Machine-learning estimates, not calculations

Calculations on O-vacancy-assisted migration of O-site N in monoclinic HfO2 (P21/c, monoclinic) (monoclinic, charge state -1) with ML-HSE06 yield a migration barrier of 3.14 eV.